- Ba3HfZr2O9 (P-3m1): ML-r2SCANh electronic permittivity 4.2
- Ba2MgO3 (Pnma): ML-DFT (r2SCAN) electronic permittivity 3.8